Machine-learning estimates, not calculations

the TiSe(10-10) [P63/mmc]/Y2Ge2O7(001) [P43212] interface was studied in estimated r2SCAN+rVV10 (remark: this method failed a lab check: work of separation), where its work of separation equals 1.13 J/m^2.
the W(110) [Im-3m]/Lu2Si2O7(010) [C2/m] interface was studied in estimated r2SCAN+rVV10 (remark: this method failed a lab check: work of separation), where its work of separation equals 1.33 J/m^2.
the Ni2In3(10-10) [P-3m1]/SrMg2As2(0001) [P-3m1] interface was studied in estimated r2SCAN+rVV10 (remark: this method failed a lab check: work of separation), where its work of separation equals 1.32 J/m^2.
Within estimated r2SCAN+rVV10, the ScAs(100) [Fm-3m]/Sc2C(01-11) [P-3m1] interface is found to have a work of separation of 1.47 J/m^2.